Compound; Space group; System; Functional; Remark; Result
amorphous P90Mg10 oxide; -; -; ML-HSE06; a learned potential made the glass; predicted gap with tail states 5.69 eV
Sc₄Zn₃Al; Pm; -; ML-r2SCAN; -; bulk modulus 79 GPa
a-Sr₂₄.₈Si₁₉.₅O₃₉.₆N₁₆.₂; -; -; an ML model of a learned potential; -; density 3.85 g/cm³
In₀.₇₅Ga₀.₂₅As/In₀.₇₅Al₀.₀₆₂₅Ga₀.₁₈₇₅As heterojunction on InAs(001); -; -; ML-HSE06 + spin-orbit coupling; this method failed a lab check; electron barrier from the first layer into the second 0.08 eV
Lu₂V₉ZnCr₃Ga₂O₃₄; P-1; temperature: 300 K; ML-r2SCAN; -; isotopically pure lattice thermal conductivity 2.88 W/(m K)
WO₂Br₂; Cc; (010) surface plane, from the bulk band edges; ML-r²SCAN+rVV10; -; ionization potential 7.11 eV
Al; P6₃/mmc; dilute Sn dopant; ML-r2SCAN; -; heat of solution from its element 1.09 eV
Ga₂In; P-62m; (10-10) surface plane; ML-r2SCAN; -; work function 4.09 eV
monolayer PdSe2 on ZrN(100); -; -; ML-r²SCAN+rVV10; -; unrelaxed work of separation 3.03 J/m²
LiAcMo₆Se₆S₂; P1; neutral S vacancy, at the S-rich extreme; ML-r²SCAN+rVV10; -; formation energy 3.71 eV
BaCaPdAl; R3m; (01-12) surface; ML-r²SCAN+rVV10; -; work function 2.66 eV
PtI4F; P-1; -; ML-r²SCAN+rVV10; -; hole mass 0.80 m_e